ML estimates for possibly hypothetical materials (not simulated directly).

Compound & Space group & Functional & States at Fermi level [per eV per atom] \\
\hline
RuIrMoAg3Ti3 & I-4m2 & ML-DFT-r2SCAN & 0.448 \\